# Neural-network predictions (not simulated directly)

Mg4V4Co3O24 (P-1) was studied in ML-r2SCAN+U, where its energy of formation equals -1.84 eV per atom. Mg<sub>3</sub>Nb<sub>2</sub>Al<sub>18</sub>Zn (Cmmm, no. 65) was studied in ML-r²SCAN, where its energy of formation equals -0.12 eV per atom. BeV<sub>6</sub>Cd<sub>3</sub>P<sub>2</sub>O<sub>24</sub> (Cmce, no. 64) was studied in ML-r²SCAN, where its energy of formation equals -2.32 eV per atom. Within ML-r2SCAN+U, RbU<sub>2</sub>O<sub>6</sub> (P4mm, no. 99) is found to have an energy of formation of -3.21 eV per atom.